# Properties predicted by machine learning for possibly hypothetical materials (not calculations)

ML-DFT-HSE06 run on monoclinic Mg10TeSe2S7 (Pc) finished: net spin moment = 0.000 μB/atom
ML-DFT-r2SCAN run on rhombohedral YGaN2 (R-3c) finished: net spin moment = 0.000 μB/atom
ML-r²SCAN+U+rVV10 run on orthorhombic SmTiO3 (Pnma) (remark: 4f moments left out) finished: net spin moment = 0.090 μB/atom
ML-r²SCAN+rVV10 run on YRhTe (F-43m) finished: net spin moment = 0.000 μB/atom
ML-DFT-r2SCAN run on rhombohedral MnZnCr4Sb2 (R3) finished: net spin moment = 0.003 μB/atom
ML-DFT-r2SCAN run on orthorhombic SrInAl (Ima2) finished: net spin moment = 0.000 μB/atom
ML-r²SCAN+U run on rhombohedral Co2HfO5 (R-3m) finished: net spin moment = 0.000 μB/atom
ML-r²SCAN+rVV10 run on V3Se2 (P21/m) finished: net spin moment = 0.000 μB/atom
ML-DFT-r2SCAN run on monoclinic MoSbCu (P2_1/c) finished: net spin moment = 0.000 μB/atom
ML-HSEsol run on trigonal ordered LiBr0.8Cl0.2 (P3m1) finished: net spin moment = 0.000 μB/atom
ML-r²SCAN+rVV10 run on Rb2PbCeS4 (P2/m) finished: net spin moment = 0.000 μB/atom
ML-DFT-r2SCAN run on Ba2Sc2Zn8O13 (C2/m) finished: net spin moment = 0.000 μB/atom